# Values estimated by a neural network for materials that may not exist

Y4MnGeF16 (Cm, no. 8) / ML-r²SCAN+U and HSE06 / static k value: 11.7
Sr2Cu(SeO3)3 (Cmc21, no. 36) / ML-r²SCAN+U and HSE06 / static k value: 8.4
KAgSn2Te3 (P63mc, no. 186) / ML-r²SCANh / static k value: 63.3
Sr3Ga2WO9 (P63/mmc, no. 194) / ML-r²SCAN+U and PBEsol+U / static k value: 30.6
Y16Mo15O46(SO2) (P1, no. 1) / ML-r²SCAN+U and HSE06 / static k value: 17.1
Ba2LuRuO6 (Fm-3m) / ML-r²SCAN and HSE06 / static k value: 24.7
TlGaTe2 (I4/mcm) / ML-r²SCAN+rVV10 / static k value: 32.2
CsNaSb2O6 (I4mm) / ML-r²SCAN and r²SCAN+rVV10 / static k value: 9.4
Er6Cu2C3I7Br (Cc) / ML-r2SCAN / static k value: 12.0
AsHF4 (P21/c, no. 14) / ML-r²SCAN+rVV10 / static k value: 5.38
NiFeAs4O12 (C2/c, no. 15) / ML-r²SCAN+U and HSE06 / static k value: 8.0
TlInTe2P2O12 (P3m1, no. 156) / ML-r²SCAN+U and HSE06 / static k value: 14.3
GeSi2As (P-3m1) / ML-r2SCAN / static k value: 11.2
BaYAuTe3 (Pnma, no. 62) / ML-r²SCAN and r²SCAN+rVV10 / static k value: 16.5
Mn2Nb3O8 (C2/m, no. 12) / ML-r²SCAN+U and HSE06 / static k value: 20.3
schafarzikite-type CoAs2O4 / ML-r2SCAN / static k value: 8.6